# A fitted model's guesses for possibly hypothetical materials (not calculations)

β-Al0.75In0.5Ga0.75O3/β-AlInxGa1−xO3 (x = 0.25) (substrate: β-Al0.75In0.5Ga0.75O3(001)) was studied in an ML model of a dielectric-dependent hybrid + spin-orbit coupling (remark: this method failed a lab check), where its ΔEc (β-AlIn0.25Ga0.75O3 relative to β-Al0.75In0.5Ga0.75O3) equals 0.4 eV.

Within ML-r2SCAN meta-GGA, amorphous Ta64Nb18Fe18 oxide (remark: a learned potential made the glass) is found to have a static relative permittivity of 19.

MnCaSiS4 (P21, no. 4) was studied in ML-r2SCAN, without spin-orbit coupling, over all directions, where its conduction-band effective mass equals 2.5 m0.

Within ML-HSE06 hybrid DFT, a (001)-oriented surface of PbTl4O4 (P21/c, no. 14) (from the bulk band edges) is found to have an IP of 5.0 eV.

Interstitial O in Ga2Ba2O5 (Ima2, no. 46) (in the growth that favours it most) was studied in ML-r2SCAN with HSE06 band edges (remark: further charges may be stable), where its E_form (EF at midgap) equals 0.6 eV.

A neutral O-site vacancy in V5Mn5Li4O20 (Pma2, no. 28) (O-rich) was studied in ML-r2SCAN+U, where its formation energy equals 2.5 eV.

Within ML-r2SCAN meta-GGA, Zr3Al on top of a-HfO2 (remark: a learned potential made the glass; this method failed a lab check) is found to have an EWF of 3.5 eV.

Within ML-r2SCAN meta-GGA, Pt3Ni3Ga12Be2Ta3 (P4mm, no. 99) is found to have a G of 71 GPa.

Within ML-r2SCAN meta-GGA, Al2Pt7Cu (I4/mmm, no. 139) is found to have an estimated energy gap of 0.0 eV.

Within ML-r2SCAN meta-GGA, ErAu2/GaP(110) is found to have an interface energy of 0.5 J/m2.

CrCuKSe3 (P21/m, no. 11) was studied in ML-DFT (PBEsol), where its bulk modulus B0 equals 40 GPa.

A (100)-oriented surface of Y6As5S (C2/m, no. 12) was studied in ML-r2SCAN+rVV10, where its surface energy equals 0.9 J/m2.

A (100)-oriented surface of Mn4Ta8Si5Ge5 (Pmma, no. 51) was studied in ML-r2SCAN meta-GGA, where its NH2 adsorption energy (r2SCAN) equals -1.2 eV.

Ta0.2Si0.18Se0.26S0.36 glass was studied in ML-r2SCAN+rVV10 (remark: a learned potential made the glass), where its ρ equals 4.7 g cm⁻³.

Within ML-r2SCAN+rVV10, CuSbP2Te6 (Pc) is found to have a G of 14 GPa.

Pt7Rh16Mo (Cm, no. 8) was studied in ML-r2SCAN meta-GGA, where its G equals 144 GPa.

Within ML-r2SCAN+U, Co4FeTi3Fr3F23 (C2/m, no. 12) is found to have an E_f of -3.1 eV/atom.

Within ML-HSE06 hybrid DFT, Tl6BaBr12 (R-3m, no. 166) is found to have an estimated energy gap of 1.0 eV.

Within ML-GW (G0W0@r2SCAN), C6H12ClNO2 (P21, no. 4) is found to have an estimated energy gap of 8.7 eV.

Within ML-r2SCAN meta-GGA, Sc6CoNi5 (P-6m2) is found to have an estimated energy gap of 0.0 eV.

Within ML-r2SCAN+rVV10 with HSE06 band edges, In on the Al site in AlInGa2Te4 (I-4, no. 82) (in the growth that favours it most) (remark: further charges may be stable) is found to have an E_form (EF at midgap) of 0.1 eV.

Within an ML model of a dielectric-dependent hybrid + spin-orbit coupling, AgNbO3/SrTiO3 on Sr0.5Ca0.5HfO3(001) (remark: this method failed a lab check) is found to have a ΔEv (AgNbO3 relative to SrTiO3) of 0.4 eV.

Sc3Al2Au (P4/mmm) was studied in ML-r2SCAN meta-GGA, where its bulk modulus B0 equals 90 GPa.

NiCuCoCl6 (C2) was studied in ML-r2SCAN+U (remark: without LO-TO splitting), where its ω_max(Γ) equals 303 cm⁻¹.